Ca2CuWO6 (space group P21/c) by ML-r²SCAN+U → vib. free energy (600 K) -56 meV per atom
RbLaHfO4 (space group P4/nmm) by ML-DFT (r2SCAN) → vib. free energy (600 K) -101 meV per atom
TlCoZrSe3 (space group P21/m) by ML-r²SCAN+rVV10 → vib. free energy (600 K) -206 meV per atom
K2TaF6 (potassium tantalum fluoride) (space group P-3m1, trigonal) by ML-DFT (r2SCAN) → vib. free energy (600 K) -142 meV per atom
Hf-Sr compound HfSr5 (space group F-43m, cubic) by ML-DFT (r2SCAN) → vib. free energy (600 K) -274 meV per atom
Ca2FeWO6 (calcium iron tungsten oxide) (space group P2_1/c, monoclinic) by ML-r²SCAN+U → vib. free energy (600 K) -56 meV per atom
RbCrBr3 (space group P-1) by ML-r²SCAN+U+rVV10 → vib. free energy (600 K) -242 meV per atom
LiCeSe2 (lithium cerium selenide) (space group P2_1/c, monoclinic) by ML-r²SCAN+U → vib. free energy (600 K) -173 meV per atom
Ag2BaFeF7 (silver barium iron fluoride) (space group Imma, orthorhombic) by ML-r²SCAN+U → vib. free energy (600 K) -147 meV per atom
SrCoO2 (strontium cobalt oxide) (space group P3_121, trigonal) by ML-r²SCAN+U → vib. free energy (600 K) -98 meV per atom
Ba2MnNbS6 (barium manganese niobium sulfide) (space group R-3m, rhombohedral) by ML-DFT (r2SCAN) → vib. free energy (600 K) -162 meV per atom
Nd2Ti2InF9 (neodymium titanium indium fluoride) (space group P3m1, trigonal) by ML-r²SCAN+U → vib. free energy (600 K) -123 meV per atom
LaAlO3 (lanthanum aluminum oxide) (space group R3c, rhombohedral) by ML-DFT (r2SCAN) → vib. free energy (600 K) -38 meV per atom
MgZn2N2 (magnesium zinc nitride) (space group P-3m1, trigonal) by ML-DFT (r2SCAN) → vib. free energy (600 K) -78 meV per atom
Cs3NaMo2O8 (cesium sodium molybdenum oxide) (space group P-1, triclinic) by ML-DFT (r2SCAN) → vib. free energy (600 K) -129 meV per atom
GeO (germanous oxide) (space group Pmn2_1, orthorhombic) by ML-r²SCAN+rVV10 → vib. free energy (600 K) -83 meV per atom
Mg2CdSe3 (space group Cmc21) by ML-DFT (r2SCAN) → vib. free energy (600 K) -171 meV per atom
Mg4Sb2O9 (space group P-3c1) by ML-r²SCAN+U → vib. free energy (600 K) -16 meV per atom
Rb3Cr15Co2P2Se26 (space group C2/m, monoclinic) by ML-DFT (r2SCAN) → vib. free energy (600 K) -158 meV per atom
BaTb2ZnTe5 (barium terbium zinc telluride) (space group Pnma, orthorhombic) by ML-DFT (r2SCAN) → vib. free energy (600 K) -242 meV per atom
NiLa3S6 (nickel lanthanum sulfide) (space group P-31c, trigonal) by ML-DFT (r2SCAN) → vib. free energy (600 K) -154 meV per atom
Mn2TiGe4O12 (space group I-42d, tetragonal) by ML-r²SCAN+U → vib. free energy (600 K) -30 meV per atom
SrSi3 (space group Cm) by ML-r²SCAN+rVV10 → vib. free energy (600 K) -117 meV per atom
Cs-Y-Zn-Ga compound Cs2Y6Zn4Ga23 (space group P-1, triclinic) by ML-DFT (r2SCAN) → vib. free energy (600 K) -192 meV per atom
Rh-Cu compound RhCu (space group Pm-3m, cubic) by ML-DFT (r2SCAN) → vib. free energy (600 K) -153 meV per atom
Mg2BeO3 (space group Cc) by ML-DFT (r2SCAN) → vib. free energy (600 K) 11 meV per atom
ZnScInSe4 (zinc scandium indium selenide) (space group Imma, orthorhombic) by ML-DFT (r2SCAN) → vib. free energy (600 K) -181 meV per atom
Ba3SrW6O16 (barium strontium tungsten oxide) (space group Pmmm, orthorhombic) by ML-r²SCAN+U → vib. free energy (600 K) -65 meV per atom
Sr2CuUO6 (strontium copper uranium oxide) (space group P2_1/c, monoclinic) by ML-r²SCAN+U → vib. free energy (600 K) -92 meV per atom
GeNbS2 (space group P63/mmc) by ML-DFT (r2SCAN) → vib. free energy (600 K) -120 meV per atom
Ac2MgFeO6 (actinium magnesium iron oxide) (space group C2/m, monoclinic) by ML-DFT (r2SCAN) → vib. free energy (600 K) -75 meV per atom
LiRh2Br7 (lithium rhodium bromide) (space group Pna2_1, orthorhombic) by ML-r²SCAN+rVV10 → vib. free energy (600 K) -180 meV per atom